Estimated by a model fitted to DFT

Calculations on Al_{Ga}–Nb_{Ga} in beta-Ga2O3 with ML-estimated HSE06 yield a binding energy (positive if they attract) (Fermi level at the host's own trapped hole's level) of 0.04 eV.

With ML-estimated HSE06, we obtain for Bi_{Ge}–O_{i} in diamond-cubic Ge a binding energy (positive if they attract) (between neutral defects) of 0.01 eV.

Calculations on Nb_{Al}–Cu_{i} in rhombohedral perovskite LaAlO3 with surrogate HSE06 yield a binding energy (positive if they attract) (Nb_Al(+2) + Cu_i(+1) → Nb_Al–Cu_i(+3)) of 0.03 eV.

With surrogate HSE06, we obtain for Ta_{W}–Te_{S} in 2H-WS2 a binding energy (positive if they attract) (between neutral defects) of -0.05 eV.

With ML-HSE06, we obtain for Mg_{W}–N_{Se} in 2H-WSe2 a binding energy (positive if they attract) (between neutral defects) of 0.54 eV.

With ML-estimated HSE06, we obtain for O_{N}–W_{Si} in sinoite (Si2N2O) a binding energy (positive if they attract) (O_N(-1) + W_Si(-2) → O_N–W_Si(-3)) of 1 eV.

With surrogate HSE06, we obtain for Sn on Ga's site next to interstitial Li in zinc-blende GaSb in F-43m a binding energy (positive if they attract) (Sn_Ga(+1) + Li_i(+1) + 2 e⁻ → Sn_Ga–Li_i(0)) of 0 eV.

With ML-estimated HSE06, we obtain for Sn on Ga's site next to interstitial Co in InGaZnO4 in P2/m (an ordered alloy) a binding energy (positive if they attract) (Sn_Ga(+1) + Co_i(+1) → Sn_Ga–Co_i(+2)) of -0.42 eV.

Calculations on Ga_{C}–Ti_{Si} in 4H-SiC with ML-estimated HSE06 yield a binding energy (positive if they attract) (Ga_C(-1) + Ti_Si(0) → Ga_C–Ti_Si(-1)) of 0.37 eV.

Calculations on As_{Ga}–Mo_{Ga} in zinc-blende GaP with estimated HSE06 yield a binding energy (positive if they attract) (As_Ga(0) + Mo_Ga(-1) → As_Ga–Mo_Ga(-1)) of 0.33 eV.

Calculations on Al_{B}–C_{As} in cubic BAs in No. 216 with surrogate HSE06 yield a binding energy (positive if they attract) (Fermi level at mid-gap) of 0.59 eV.

Calculations on interstitial Be next to interstitial Li in monoclinic HfO2 in P21/c with surrogate HSE06 yield a binding energy (positive if they attract) (Be_i(+2) + Li_i(+1) → Be_i–Li_i(+3)) of -0.27 eV.

With ML-HSE06, we obtain for N_{O}–C_{i} in alpha-quartz SiO2 a binding energy (positive if they attract) (N_O(-1) + C_i(-2) → N_O–C_i(-3)) of -1.06 eV.

Calculations on Ca_{Zr}–Hf_{Zr} in monoclinic ZrO2 in No. 14 with surrogate HSE06 yield a binding energy (positive if they attract) (Ca_Zr(-2) + Hf_Zr(0) → Ca_Zr–Hf_Zr(-2)) of 0.02 eV.

Calculations on As_{N}–Hf_{Ga} in wurtzite GaN in No. 186 with surrogate HSE06 yield a binding energy (positive if they attract) (between neutral defects) of -0.17 eV.

With ML-estimated HSE06, we obtain for C on In's site next to interstitial vanadium (V, which isn't a vacancy) in CuAu-I ordered InGaAs2 in P-4m2 (an ordered alloy) a binding energy (positive if they attract) (C_In(+1) + vanadium_i(+1) + 2 e⁻ → C_In–vanadium_i(0)) of 0.69 eV.